Estimates only: a machine-learned model predicted what each named method would give, and no value below is a calculation or measurement. Some random noise has been added.

The surrogate r2SCAN prediction for the interfacial segregation energy (energy at the preferred interface site, taking the semiconductor interior as zero) of As on a host lattice site where Lu3Si5 meets Si(111) (remark: an idealized interface) is -0.7 eV.
Within the surrogate HSE06 approximation, the complex binding energy (sum of the two neutral formation energies minus that of the neutral pair) for a single Cl interstitial and substitutional In on the Ga site side by side in wurtzite GaN takes the value about 1.2 eV.
According to surrogate r2SCAN, the interfacial segregation energy (energy at the preferred interface site, taking the semiconductor interior as zero) for the Zr2Si (relaxed from COD 2310931)/Si(111) heterointerface hosting an interstitial Cu atom (remark: an idealized interface) equals -1.0 eV.
This section concerns the H_i defect at an interface site in the amorphous Si0.9Ge0.1O2/Si(001) stack (remark: an idealized interface; a learned potential made the glass), whose interfacial segregation energy (energy at the preferred interface site, taking the semiconductor interior as zero) in surrogate r2SCAN is -2.01 eV.
Density functional theory with surrogate r2SCAN puts the segregation energy (final minus initial energy as the dopant leaves the semiconductor interior for the best interface site) for one Ge atom in place of a host Si atom at the Si(001) face beneath a layer of YGa2 (relaxed from COD 1523117) (remark: an idealized interface) at -0.3 eV.
The solute segregation energy (energy with the dopant at its preferred interface site less that with it in the semiconductor) for a single Zr interstitial located at the Ge(110)/YNi boundary (remark: an idealized interface), according to surrogate r2SCAN, is about -2.46 eV.
For the Ag interstitial at the interface that Si(110) forms with CoSi2 (fluorite type) (remark: an idealized interface), the surrogate r2SCAN segregation energy (negative when the best interface site is more stable than a site inside the semiconductor) is about -1.49 eV.
The entry for Fe substituting for Si and Se occupying one Si site in adjacent positions in the silicon lattice records the surrogate HSE06 pairing energy (isolated neutral defects minus neutral pair, positive if bound) as 1.8 eV.
With surrogate HSE06, the neutral-pair binding energy for a defect pair in SiGe, ordered as zinc blende (the real alloy is random) with the Ta_Ge substitutional defect next to Pt at a site normally held by Ge is 1.6 eV.
For the complex formed when the Ru_i defect joins a complex of one vacancy and three In on adjoining lattice sites in Ge, surrogate HSE06 gives the trap binding energy (last interstitial only, all species neutral, positive if trapped) as 1.65 eV.
Modelling the nearest-neighbour pair of the Se-on-Ge substitution and one Mg atom in place of a host Si atom in SiGe, ordered as zinc blende (the real alloy is random) (remark: all defects neutral) with surrogate HSE06, one finds that the pair binding energy is 3.1 eV.
Surrogate HSE06 neutral-pair binding energy (positive when the pair is more stable than its separate neutral parts) for Na at an interstitial site as a nearest neighbour of the Cl interstitial in Ge (Fd-3m): about 0.85 eV.
